Within ML-r2SCAN+rVV10, a bilayer of GaPSe₃ (remark: this method failed a lab check) is found to have a work of adhesion (Wad) of 0.259 J/m^2.
Within ML-HSE06 with spin–orbit coupling, the GaN/In₀.₀₆₂₅Al₀.₁₈₇₅Ga₀.₇₅N interface on Al₀.₈₁₂₅Ga₀.₁₈₇₅N(101̄0) (remark: this method failed a lab check) is found to have a conduction-band offset (In₀.₀₆₂₅Al₀.₁₈₇₅Ga₀.₇₅N minus GaN) of -0.01 eV.
Within ML-r2SCAN+rVV10 with HSE06 band edges, CuBSe₂(110) with a BaZrO₃(100) overlayer is found to have a valence-band offset (BaZrO₃ minus CuBSe₂) of -0.85 eV.
VNi2 on Ga2AsP(110) was studied in ML-r2SCAN, where its interfacial energy σ equals 0.79 J/m^2.
Within ML-r2SCAN, Si₄₆Zr₅₄ glass (remark: a learned potential made the glass) is found to have a density (d) of 5.47 g cm⁻³.
The (101̄2) facet of CaCu₂ (No. 191) was studied in ML-r2SCAN, where its surface energy γ equals 1.00 J/m^2.
Within ML-r2SCAN+rVV10, monolayer SnSe2 on Pb(110) is found to have an unrelaxed work of adhesion of 0.70 J/m^2.
Within ML-r2SCAN, Sb₃Rh₈Au₃ (No. 160) is found to have a rigidity modulus of 55 GPa.